These calculated values have been blurred a little, so none is exact

According to approximate DFT (r2SCAN), Rh-vacancy-assisted migration of Rh-site Ga in fcc Rh has a 3D migration energy barrier Em of 1.64 eV.

At the approximate hybrid DFT (HSE06) level, a nearest-neighbor Ga_As–Liᵢ pair in zincblende GaAs in F-43m shows a (+1/0) charge transition level above the VBM of 0.42 eV.

At the approximate hybrid DFT (HSE06) level, a nearest-neighbor S_O–Nᵢ pair in monoclinic HfO₂ (remark: S_O–N_i(+8) may not be converged; S_O–N_i(+6) may not be converged; S_O–N_i can rearrange into a lower defect; a level of S_O–N_i may be missing) shows a (+8/+6) charge transition level above the VBM of 0.37 eV.

According to approximate hybrid DFT (HSE06), migration of the Hf interstitial in β-Si₃N₄ (q = +2, unpaired electrons: 2) has a migration barrier Em in the [0 0 1] direction of 0.64 eV.

At the approximate hybrid DFT (HSE06) level, migration of the Ag interstitial in corundum Al₂O₃ (q = +2, unpaired electrons: 1) shows a 3D migration energy barrier Em of 1.7 eV.

According to approximate DFT (r2SCAN), Be migration by the interstitial mechanism in CaF2 in Fm-3m (fluorite-type, charge +2) has a 3D migration energy barrier Em of 0.86 eV.

At the approximate hybrid DFT (HSE06) level, Mg migration by the interstitial mechanism in HfSiO4 in I41/amd (zircon-type, charge +2) shows a migration barrier Em in the [0 0 1] direction of 0.13 eV.

According to approximate DFT (r2SCAN), migration of the Mn interstitial in bixbyite In₂O₃ (q = +3, unpaired electrons: 4) (remark: r2SCAN's barrier changed by +0.40 eV from the smaller supercell to the larger, so it may not be converged in the cell's size) has a 3D migration energy barrier Em of 1.11 eV.

At the approximate hybrid DFT (HSE06) level, a nearest-neighbor Fᵢ–Fᵢ pair in Ga1 In1 O4 Zn1 in P2/m (modeled as an ordered alloy) (remark: F_i can rearrange into a lower defect) shows a pairing energy for Fermi level at the valence band maximum (positive if bound) of 1.64 eV.

According to approximate hybrid DFT (HSE06), Si on Al's site next to interstitial N in wurtzite AlN in P63mc has a pairing energy for Si_Al[+1] + Nᵢ[+1] → (Si_Al-Nᵢ)[+2] (positive if bound) of -0.71 eV.

At the approximate hybrid DFT (HSE06) level, a nearest-neighbor F_O–N_O pair in anatase TiO₂ in I4₁/amd shows a pairing energy for neutral pair from neutral constituents (positive if bound) of 2.27 eV.

At the approximate hybrid DFT (HSE06) level, a nearest-neighbor F_O–Zr_Sc pair in bixbyite Sc₂O₃ shows a pairing energy for F_O[+1] + Zr_Sc[-1] → (F_O-Zr_Sc)[0] (positive if bound) of 0.71 eV.